Estimates for ideal, clean interfaces

crystal & functional & remark & result \\
\hline
Fm-3m InTe(100) on P63/mmc Hf(0001) & estimated r2SCAN+rVV10 & - & work of separation (WoS) 2.22 J/m² \\
Ca₄As₂O (001) [I4/mmm]/boron nitride (0001) [P6₃/mmc] & estimated r2SCAN+rVV10 & - & work of separation (WoS) 0.28 J/m² \\
molybdenum mononitride (101̄0) [P6₃mc]/palladium diselenide (001) [Pbca] & estimated r2SCAN+rVV10 & this method failed a lab check: work of separation & work of separation (WoS) 1.54 J/m² \\
trimolybdenum silicide (100) [Pm3̄n]/LaPb₃ (111) [Pm3̄m] & estimated r2SCAN+rVV10 & - & work of separation (WoS) 2.33 J/m² \\
palladium monotelluride (101̄0) [P6₃/mmc]/Ta₂Ni (110) [I4/mcm] & estimated r2SCAN+rVV10 & - & work of separation (WoS) 3.33 J/m² \\
Gd₂BiO₂ (001) [I4/mmm]/zinc aluminate (100) [Fd3̄m] & estimated r2SCAN+rVV10 & this method failed a lab check: work of separation & work of separation (WoS) 2.89 J/m² \\
nickel monoboride (110) [Cmcm]/ruthenium (101̄1) [P6₃/mmc] & estimated r2SCAN+rVV10 & - & work of separation (WoS) 3.99 J/m² \\
Fm-3m PaN(100) on P-3m1 Ta2C(0001) & estimated r2SCAN+rVV10 & - & work of separation (WoS) 2.82 J/m² \\
rubidium selenide (110) [Fm3̄m]/CuBSe₂ (101) [I4̄2d] & estimated r2SCAN+rVV10 & - & work of separation (WoS) 0.75 J/m² \\
Pt(111) on TiSi(110) (FeB structure) & estimated r2SCAN+rVV10 & this method has passed no lab check, and failed one on pairs that react & interfacial cleavage energy 4.27 J/m² \\
scandium borate (101̄4) [R3̄c]/magnesium tungstate (110) [P2/c] & estimated r2SCAN+rVV10 & - & work of separation (WoS) 1.68 J/m² \\
ytterbium (111) [Fm3̄m]/aluminum phosphate (0001) [P3₁21] & estimated r2SCAN+rVV10 & this method failed a lab check: work of separation & work of separation (WoS) 2.17 J/m² \\
sodium bifluoride (011̄2) [R3̄m]/HZO (101) [P1̄] [baddeleyite (-101)] & estimated r2SCAN+rVV10 & - & work of separation (WoS) 1.24 J/m² \\
SrMg₂As₂ (101̄1) [P3̄m1]/KNdTe₂ (101̄1) [R3̄m] & estimated r2SCAN+rVV10 & - & work of separation (WoS) 0.54 J/m² \\
zinc selenide (110) [F4̄3m]/sodium hydride (100) [Fm3̄m] & estimated r2SCAN+rVV10 & - & work of separation (WoS) 0.49 J/m² \\
titanium nitride (100) [Fm3̄m]/Ti₃AlC (100) [Pm3̄m] & estimated r2SCAN+rVV10 & - & work of separation (WoS) 4.4 J/m² \\
Ti₅Se₄ (100) [I4/m]/aluminum fluoride (011̄2) [R3̄c] & estimated r2SCAN+rVV10 & this method failed a lab check: work of separation & work of separation (WoS) 0.57 J/m² \\
Pnma Ru2Si(001) on Fm-3m Ir(100) & estimated r2SCAN+rVV10 & - & work of separation (WoS) 5.15 J/m² \\
lanthanum (111)/yttrium tantalate (010) (M′-fergusonite type) & estimated r2SCAN+rVV10 & this method failed a lab check: a work of adhesion's change between two substrates & interfacial cleavage energy 1.22 J/m² \\
thorium monoselenide (100) [Fm3̄m]/HfRu (100) [Pm3̄m] & estimated r2SCAN+rVV10 & - & work of separation (WoS) 3.14 J/m² \\
potassium (100) [Im3̄m]/tantalum arsenide (103) [I4₁md] & estimated r2SCAN+rVV10 & - & work of separation (WoS) 0.97 J/m² \\
ThNi₂ (101̄0) [P6/mmm]/hafnium silicate (101) [I4₁/amd] & estimated r2SCAN+rVV10 & this method failed a lab check: work of separation & work of separation (WoS) 1.71 J/m² \\
palladium silicide (112̄1) [P6̄2m]/iron (110) [Im3̄m] & estimated r2SCAN+rVV10 & - & work of separation (WoS) 3.78 J/m² \\
zinc (0001) [P6₃/mmc]/YPd₃ (111) [Pm3̄m] & estimated r2SCAN+rVV10 & - & work of separation (WoS) 2.38 J/m² \\
Im-3m Na(110) on Pbam PbZrO3(100) & estimated r2SCAN+rVV10 & this method failed a lab check: work of separation & work of separation (WoS) 0.98 J/m² \\
Pnma Ir2Si(010) on P21/c TaON(100) & estimated r2SCAN+rVV10 & this method failed a lab check: work of separation & work of separation (WoS) 1.47 J/m² \\
vanadium dihydride (110) [Fm3̄m]/zirconium diboride (101̄1) [P6/mmm] & estimated r2SCAN+rVV10 & - & work of separation (WoS) 3.26 J/m² \\
YNi₂ (110) [Fd3̄m]/lutetium niobate (010) [C2/c] & estimated r2SCAN+rVV10 & this method failed a lab check: work of separation & work of separation (WoS) 1.65 J/m² \\
Pm-3m CoAl(110) on Pnma LaGaO3(001) & estimated r2SCAN+rVV10 & this method failed a lab check: work of separation & work of separation (WoS) 1.48 J/m² \\
cobalt (110) [Fm3̄m]/iron(II,III) oxide (110) [Fd3̄m] & estimated r2SCAN+rVV10 & - & work of separation (WoS) 2.91 J/m² \\
Cmcm TiSi2(021) on Fm-3m NbN(100) & estimated r2SCAN+rVV10 & - & work of separation (WoS) 1.75 J/m² \\
I4/mmm TiH2(101) on R-3m Ti8C5(0001) & estimated r2SCAN+rVV10 & - & work of separation (WoS) 4.14 J/m² \\